Crystal  Symmetry  Functional  Reflectance (450 nm) [%]
Pt5AlCu  P4/mmm  ML-r²SCAN  61.0
V2Al  C2/m  ML-r²SCAN  54.3
LaAu4Al8P  P4mm  ML-r²SCAN  46.8
KSr3Sn24Pd12  I4/mmm  ML-r²SCAN  59.3
CrPd9Au2  P4/mmm  ML-r²SCAN  58.6
CuPdSb4  P2_1/c, no. 14  ML-r²SCAN  65.7
La3MgZn3  C2/m, no. 12  ML-r²SCAN  60.6
Cu2Mg6Zn  Immm, no. 71  ML-r²SCAN  83.8
CoCuGaTi  F-43m, no. 216  ML-r²SCAN  44.9
InIr2Ge  Cmcm  ML-r²SCAN  44.3
Y3Zn4Ga2Pd4Rh3  F-43m  ML-r²SCAN  49.7
Au5Mg2Pt  Pbam, no. 55  ML-r²SCAN  55.8
SrZn2F7  Cmmm  ML-r²SCAN  5.5
Al2Au4Sc3  C2/m, no. 12  ML-r²SCAN  43.9
PtRh2Zn3Zr3  P-62m, no. 189  ML-r²SCAN  54.6
N7S2Sc6Ti3  P6_3/mmc, no. 194  ML-r²SCAN  24.7